Estimates for ideal, clean interfaces

With ML-predicted r²SCAN+rVV10, we obtain for MgGeAs₂(110)/Ge(111) a work of separation (WoS) of 1.3 J/m^2.

With ML-predicted r²SCAN+rVV10, we obtain for HfB₁₂(100)/ThN(100) a work of separation (WoS) of 3.9 J/m^2.

With ML-predicted r²SCAN+rVV10, we obtain for Cmcm YSi(001) on P63/mmc Zn(0001) a work of separation (WoS) of 1.7 J/m^2.

Calculations on In(101)/ScAl₃C₃(10-12) with ML-predicted r²SCAN+rVV10 (remark: this method failed a lab check: work of separation) yield a work of separation (WoS) of 1.7 J/m^2.